Machine-learning estimates for real and hypothetical materials (not first-principles results).

We ran ML-r2SCAN on a PtAl₂/AlN(101̄0) stack and found that its specific interface energy γi is 2.0 J/m2.